Surrogate-model predictions

formula  space group  case  functional  remark  result
α-quartz SiO2  -  defect pair of a chromium interstitial and a silicon vacancy (Cr_{i}–V_{Si})  surrogate HSE  shallow levels aren't counted  transition level below conduction band (+1/0) 4.95 eV
S1 Zn1  F-43m  diffusion of sulfur-site tellurium via sulfur vacancies, zinc-blende, q = -2  ML-estimated HSE  -  migration barrier 3.08 eV
sinoite (Si2N2O)  -  defect pair of a fluorine interstitial and an iron atom occupying a silicon lattice site (F_{i}–Fe_{Si})  surrogate HSE  shallow levels aren't counted  transition level above valence band (-1/-2) 2.51 eV
rutile SnO2  -  defect pair of a scandium atom occupying a tin lattice site and a sodium atom occupying a tin lattice site (ScSn–NaSn)  surrogate HSE  -  binding energy (positive if they attract) (Na_Sn(-2) + Sc_Sn(-1) → Na_Sn–Sc_Sn(-3)) -0.1 eV
wurtzite AlN  P63mc  Ni on Al's site next to P on Al's site  ML-estimated HSE  -  binding energy (positive if they attract) (Ni_Al(-1) + P_Al(+2) → Ni_Al–P_Al(+1)) 1.15 eV
h-BN  P63/mmc  C on B's site next to Mg on B's site  estimated HSE  shallow levels aren't counted  transition level above valence band (0/-1) 4.92 eV
monoclinic ZrO2  P21/c  Ga on Zr's site next to interstitial Mn  surrogate HSE  -  binding energy (positive if they attract) (Ga_Zr(-1) + Mn_i(+4) → Ga_Zr–Mn_i(+3)) 1.82 eV
diamond (C)  -  defect pair of a nickel interstitial and a tin substitutional (Ni_{i}–Sn_{C})  estimated HSE  shallow levels aren't counted  transition level above valence band (0/-1) 4.18 eV
ZnO  P63mc  Re migration by the interstitial mechanism, wurtzite, charge +3  estimated HSE  -  migration barrier 1.43 eV
zinc-blende Si0.5Ge0.5  F-43m  defect pair of a phosphorus atom occupying a germanium lattice site and a gold atom occupying a germanium lattice site (PGe–AuGe), ordered arrangement of the alloy atoms  ML-predicted HSE  -  binding energy (positive if they attract) (Au_Ge(0) + P_Ge(+1) → Au_Ge–P_Ge(+1)) 0.23 eV
rutile TiO2  P42/mnm  F on O's site next to Mo on Ti's site  surrogate HSE  shallow levels aren't counted  transition level above valence band (+3/+2) 2.29 eV
HfO2  Pca21  B on Hf's site next to interstitial O  ML-estimated HSE  -  binding energy (positive if they attract) (Fermi level at the host's own trapped hole's level) 1.06 eV
HfZrO4  Pc  Be on Hf's site next to interstitial Na, an ordered alloy  ML-predicted HSE  -  binding energy (positive if they attract) (Fermi level at the host's own trapped hole's level) 0.94 eV
As1 Ga1  -  defect pair of a gallium vacancy and a germanium atom occupying a gallium lattice site (VGa–GeGa)  ML-HSE  -  binding energy (positive if they attract) (Fermi level at the valence band's top) 0.15 eV
4H-SiC  -  defect pair of a potassium interstitial and a sodium atom occupying a carbon lattice site (K_{i}–Na_{C})  estimated HSE  -  binding energy (positive if they attract) (between neutral defects) 2.91 eV
θ-Al2O3  -  defect pair of a tellurium atom occupying an oxygen lattice site and a phosphorus atom occupying an aluminum lattice site (TeO–PAl)  ML-predicted HSE  -  binding energy (positive if they attract) (Fermi level at mid-gap) 0.95 eV